Compound; Symmetry; Method; Effective hole mass [m0]
Ag₂K₂GeBr₆; No. 12; ML-r²SCAN+rVV10; 1.18
InNaGeF₆; No. 149; ML-r2SCAN meta-GGA; 1.70
potassium zirconium nitride (KZr₂N₃); No. 164; ML-r2SCAN meta-GGA; 0.80
In₂AlMgLi₂N₄; No. 61; ML-r2SCAN meta-GGA; 1.57
potassium barium magnesium antimonide (K₂BaMgSb₂); No. 26; ML-r²SCAN+rVV10; 0.70
C26H36Ni2O2Se6; P-1; ML-r²SCAN+rVV10; 8.2
cadmium beryllium oxide (Cd₃Be₂O₅); No. 6; ML-r2SCAN meta-GGA; 1.71
silver cadmium aluminum telluride (AgCd₂AlTe₄); No. 46; ML-r²SCAN+rVV10; 0.63
Y₂GdSbO₇; No. 63; ML-r2SCAN meta-GGA; 1.62
C14H14ClNO4; P-1; ML-r²SCAN+rVV10; 10.4
Mn₂₀H₂₀N₄O₁₈Bi₂; No. 2; ML-r²SCAN+rVV10; 11.9
silver zinc oxide (Ag₂ZnO₂); No. 15; ML-r2SCAN meta-GGA; 1.26